Rough figures, taken from calculations and perturbed at random

approximate DFT (r2SCAN) run on rutile germania, interstitial arsenic diffusion, 3+ charge state finished: E_m along [0 1 0] = 1.66 eV
approximate hybrid DFT (HSE06) run on θ-aluminum oxide, interstitial platinum diffusion, neutral charge state finished: E_m along [0 1 0] = 1.27 eV
approximate DFT (r2SCAN) run on CaF2 (Fm-3m), Pt migration by the interstitial mechanism, fluorite-type, charge +2 finished: three-dimensional migration energy = 2.17 eV